- Sb3Se5 in I4/mmm: ML-r2SCAN+rVV10 states at Fermi level 0.274 per eV per atom
- Au2 Mg4 Zn3 in P-1: ML-r2SCAN reflectance (650 nm) 77.6 %
- Au2 Co1 Mo2 S5 in P-1: ML-r2SCAN+rVV10 largest atomic moment 1.64 μB
- Ga3 Pd4 Sn1 in R-3m: ML-r2SCAN states at the Fermi level 0.310 per eV per atom